- arsenic dioxide (No. 33): ML-r²SCAN electronic permittivity by r2SCAN 4.0
- Na<sub>2</sub>Cu<sub>2</sub>NpSe<sub>4</sub> (No. 12): ML-r²SCAN electronic permittivity 7.7
- Ag<sub>8</sub>Cd<sub>4</sub>SnTi<sub>3</sub>Te<sub>8</sub>Se<sub>8</sub> (No. 5): ML-r²SCAN electronic permittivity by r2SCAN 9
- Bi<sub>2</sub>MnHfS<sub>6</sub> (No. 60): ML-r²SCAN electronic permittivity by r2SCAN 9
- Sn<sub>3</sub>OF<sub>5</sub> (No. 12): ML-r2SCAN+U and HSE06 electronic permittivity 3.5
- Rb4Si5O12 (P42/n): ML-HSE electronic permittivity 2.3
- Ca4SbAsO (I4mm): ML-HSE electronic permittivity 7.0
- Sr<sub>6</sub>In<sub>5</sub>S<sub>15</sub> (No. 155): ML-r2SCAN+U and HSE06 electronic permittivity 4.8
- CaMg<sub>7</sub>Hg<sub>8</sub>O<sub>16</sub> (No. 12): ML-HSE electronic permittivity 4.3
- PrNdMo<sub>3</sub>O<sub>12</sub> (No. 15): ML-r2SCANh electronic permittivity 3.6
- K<sub>4</sub>MgZnTe<sub>4</sub> (No. 3): ML-HSE electronic permittivity 4.3
- Mg8Be4As6S3 (Pmc21): ML-r²SCAN electronic permittivity by r2SCAN 7.2